About these data: all values are estimated by a machine-learned model of the named method and are neither calculated nor measured. Some random noise has been added.

Applied to the complex formed when one Pd atom in an interstitial position joins the vacancy-dopant cluster As3V in Si, ML-HSE06 gives the sequential binding energy (energy with which the preformed neutral cluster holds one further neutral interstitial) as about 2.9 eV.
The minimum segregation energy (interface minus semiconductor interior, at the most favourable site) that ML-r2SCAN assigns to a substitutional B atom located at the Ge(001)/Bi boundary (remark: an idealized interface) is -0.08 eV.
The table lists the ML-r2SCAN segregation energy (dopant energy at the best interface site minus that inside the semiconductor) for one Mn atom in an interstitial position at the Ir/Si(110) interface (remark: an idealized interface) as about -2.39 eV.
What does ML-r2SCAN+rVV10 give for the work of separation of a film of Au(111) on K-ended KMgF3(001) (cubic perovskite structure) with an amount of O equivalent to 0.38 ML at the interface (remark: this method failed a lab check: a work of adhesion's change between two substrates)? 0.3 J/m2.
Question: For the first-neighbour pair formed by Ca at a site normally held by W and Fe occupying one W site in monolayer WS2, what is the pair binding energy (energy of the isolated neutral defects minus that of the neutral pair) in ML-HSE06? Answer: about 0.9 eV.
Within ML-r2SCAN+rVV10, the relaxed adhesion energy (work per area to split the interface, minimized over which surface keeps the impurity) for a film of Ce(111) on MoB(110) (α-MoB structure) with 9.4 atoms/nm² of Zr at the interface (remark: this method has passed no lab check, and failed one on pairs that react) comes to 2.6 J/m².
Next is a single Nb interstitial held at the dopant-decorated vacancy MgV in Ge (Fd-3m) (remark: all defects neutral), where ML-HSE06 puts the stepwise interstitial binding energy at 2.3 eV.
If you need the dopant segregation energy for a single Ru interstitial at the Si(001) face beneath a layer of amorphous Ta0.9Nb0.1O2.5 (remark: an idealized interface; a learned potential made the glass), ML-r2SCAN gives 0.9 eV.
With ML-r2SCAN, the bulk-to-interface transfer energy (dopant energy at the best interface site minus that in the semiconductor) for the Zn interstitial placed at the NbCrN-on-Si(001) interface (remark: an idealized interface) is -2.7 eV.
ML-r2SCAN | an extra Li atom between lattice sites placed at the PdGe-on-Si(001) interface (remark: an idealized interface) | bulk-to-interface transfer energy (dopant energy at the best interface site minus that in the semiconductor) | -0.8 eV
With ML-HSE06, the neutral-pair binding energy for a pair of adjacent defects in Ge comprising Pt on the Ge sublattice and the Hf interstitial is about 2.0 eV.
Checked the ML-r2SCAN segregation energy per atom (most stable interface position minus a position inside the semiconductor) for the B-on-Ge substitution at an interface site in the In (body-centred tetragonal)/Ge(111) stack (remark: an idealized interface) and got -0.1 eV.
The ML-r2SCAN data give the impurity-modified work of separation for an overlayer of In(101) on paratellurite-type TeO2(101) with N at a dose of 5.8e14 cm^-2 at the buried interface (remark: not checked against measurements) as 0.2 J/m2.
